Zr2SiSbSe2 (P-4m2) | ML-rev-vdW-DF2 | predicted bandgap energy: 0.00 eV